ML estimates (not calculations):

Task: estimate the ML-r²SCAN result for PtInGe in F-43m.
Answer: net magnetic moment 0.000 μB/atom

Q: What does ML-r²SCAN give for Nd2Fe12Si7 in P-6 (remark: 4f moments left out)?
A: The net magnetic moment is 1.092 μB/atom.

Task: estimate the ML-r²SCAN+U result for Ac10Cr3Te2O30 in P-1.
Answer: net magnetic moment 0.000 μB/atom

Task: estimate the ML-r²SCAN+rVV10 result for CaZn4O5 in P-1.
Answer: net magnetic moment 0.000 μB/atom

Q: What does ML-r²SCAN give for Ni2PdSe4 in R-3m?
A: The net magnetic moment is 0.000 μB/atom.

Q: What does ML-r²SCAN+rVV10 give for RbTlGa2Te3 in P2/m?
A: The net magnetic moment is 0.000 μB/atom.

Q: What does ML-r²SCAN give for TiTa4S8 in P6_3/mmc?
A: The net magnetic moment is 0.001 μB/atom.

Q: What does ML-HSE06+D3 give for HgBHS in P2_1?
A: The net magnetic moment is 0.000 μB/atom.

Task: estimate the ML-GGA-PBEsol result for Zn6Ga5Fe2O14 in P4mm.
Answer: net magnetic moment 0.001 μB/atom

Task: estimate the ML-r²SCAN result for BaMg3TiN4 in Cm.
Answer: net magnetic moment 0.000 μB/atom

Q: What does ML-r²SCAN give for SrSb2Ru4Pt in Amm2?
A: The net magnetic moment is 0.001 μB/atom.

Task: estimate the ML-r²SCAN result for SrO2 in R32.
Answer: net magnetic moment 0.000 μB/atom

Q: What does ML-r²SCAN give for Hf5VN6 in C2/m?
A: The net magnetic moment is 0.000 μB/atom.

Q: What does ML-r²SCAN give for Ba7V8O24 in Pm?
A: The net magnetic moment is 0.004 μB/atom.

Q: What does ML-r²SCANh give for Sc4Nb4(PO4)8(SO4)3(TeO4) in P1?
A: The net magnetic moment is 0.000 μB/atom.

Q: What does ML-r²SCAN give for Co2GaSe2F in Pmmn?
A: The net magnetic moment is 0.000 μB/atom.

Task: estimate the ML-r²SCAN+U result for Bi2ZnCoO6 in R3.
Answer: net magnetic moment 0.038 μB/atom

Task: estimate the ML-r²SCAN+rVV10 result for Cs2BeSe2 in Cmmm.
Answer: net magnetic moment 0.000 μB/atom

Q: What does ML-r²SCAN give for Na2TiSnO5 in P4/nmm?
A: The net magnetic moment is 0.000 μB/atom.

Task: estimate the ML-r²SCAN+rVV10 result for Cs2TaNiS4 in Fddd.
Answer: net magnetic moment 0.006 μB/atom

Task: estimate the ML-B3LYP result for Pb8Ti15GeO48 in Cm.
Answer: net magnetic moment 0.000 μB/atom

Task: estimate the ML-GGA-PBEsol result for Sc9In16Cu3Ru8 in I4/mmm.
Answer: net magnetic moment 0.000 μB/atom

Task: estimate the ML-r²SCAN+rVV10 result for SnTaO4 in C2.
Answer: net magnetic moment 0.000 μB/atom

Task: estimate the ML-r²SCAN result for Y2CrCo3 in R-3m.
Answer: net magnetic moment 0.327 μB/atom

Task: estimate the ML-r²SCAN result for YAl3 in P6_3/mmc.
Answer: net magnetic moment 0.000 μB/atom

Task: estimate the ML-r²SCAN result for NbFe3C in Pm-3m.
Answer: net magnetic moment 0.757 μB/atom

Q: What does ML-HSE give for Y3HoAg4Se2S6 in P21/c (remark: 4f moments left out)?
A: The net magnetic moment is 0.000 μB/atom.

Task: estimate the ML-r²SCAN result for Sc2Co2Al in Immm.
Answer: net magnetic moment 0.001 μB/atom

Task: estimate the ML-HSE result for SiThN in P4/nmm.
Answer: net magnetic moment 0.000 μB/atom

Q: What does ML-GGA-PBEsol give for MnAl2As2P in P4/mmm?
A: The net magnetic moment is 0.001 μB/atom.

Q: What does ML-r²SCAN+rVV10 give for InGeAsS in P6_3mc?
A: The net magnetic moment is 0.000 μB/atom.

Q: What does ML-r²SCAN give for ScTa3Ru4 in I4/mmm?
A: The net magnetic moment is 0.062 μB/atom.